Surrogate-model predictions for real and hypothetical materials (not calculations).

Compound	Method	Remark	ε<sub>s</sub>
a-ZnO–SnO<sub>2</sub>–MgO (53 mol% ZnO, 31 mol% SnO<sub>2</sub>, 16 mol% MgO)	ML-DFT-r2SCAN	a learned potential made the glass	14
a-Ge<sub>32</sub>Sb<sub>17</sub>Te<sub>23</sub>Se<sub>28</sub> (at.%)	ML-DFT-r2SCAN	a learned potential made the glass	29
a-SiO<sub>2</sub>–Sc<sub>2</sub>O<sub>3</sub> (81.7 mol% SiO<sub>2</sub>, 18.3 mol% Sc<sub>2</sub>O<sub>3</sub>)	ML-DFT-r2SCAN	a learned potential made the glass	6.8
amorphous Nb74Ga18S5Al3 oxide	ML-DFT-r2SCAN	a learned potential made the glass	18
a-Mg<sub>44</sub>Ge<sub>9</sub>Te<sub>47</sub> (at.%)	ML-DFT-r2SCAN	a learned potential made the glass	14
a-Lu<sub>38</sub>Zr<sub>26</sub>C<sub>11</sub>N<sub>25</sub> (at.%, 2.659 g/cc)	ML-DFT-r2SCAN	a learned potential made the glass	17
a-B<sub>2</sub>O<sub>3</sub>–ZnO (57.5 mol% B<sub>2</sub>O<sub>3</sub>, 42.5 mol% ZnO)	ML-DFT-r2SCAN	a learned potential made the glass	6.0
a-GeO<sub>2</sub>–Al<sub>2</sub>O<sub>3</sub> (87 mol% GeO<sub>2</sub>, 13 mol% Al<sub>2</sub>O<sub>3</sub>)	ML-DFT-r2SCAN	a learned potential made the glass	6.4
a-HfO<sub>2</sub>–SiO<sub>2</sub>–GeO<sub>2</sub> (46 mol% HfO<sub>2</sub>, 42 mol% SiO<sub>2</sub>, 12 mol% GeO<sub>2</sub>)	ML-DFT-r2SCAN	a learned potential made the glass	9
a-Si<sub>7</sub>As<sub>32</sub>Sb<sub>13</sub>Te<sub>48</sub> (at.%)	ML-DFT-r2SCAN	a learned potential made the glass	25
a-TiO<sub>2</sub>–HfO<sub>2</sub>–SiO<sub>2</sub> (42 mol% TiO<sub>2</sub>, 31 mol% HfO<sub>2</sub>, 27 mol% SiO<sub>2</sub>)	ML-DFT-r2SCAN	a learned potential made the glass	15
amorphous Ti50La45Zr5 oxide	ML-DFT-r2SCAN	a learned potential made the glass	25
a-Li<sub>2</sub>O–SiO<sub>2</sub> (61.3 mol% Li<sub>2</sub>O, 38.7 mol% SiO<sub>2</sub>)	ML-DFT-r2SCAN	a learned potential made the glass	7.3
amorphous Si55Al35Ge10 oxide	ML-DFT-r2SCAN	a learned potential made the glass	5.1
a-WO<sub>3</sub>–SnO<sub>2</sub>–In<sub>2</sub>O<sub>3</sub> (50 mol% WO<sub>3</sub>, 38.9 mol% SnO<sub>2</sub>, 11.1 mol% In<sub>2</sub>O<sub>3</sub>)	ML-DFT-r2SCAN	a learned potential made the glass	13
a-Al<sub>2</sub>O<sub>3</sub>–GeO<sub>2</sub>–Sc<sub>2</sub>O<sub>3</sub> (38.5 mol% Al<sub>2</sub>O<sub>3</sub>, 46.2 mol% GeO<sub>2</sub>, 15.4 mol% Sc<sub>2</sub>O<sub>3</sub>)	ML-DFT-r2SCAN	a learned potential made the glass	10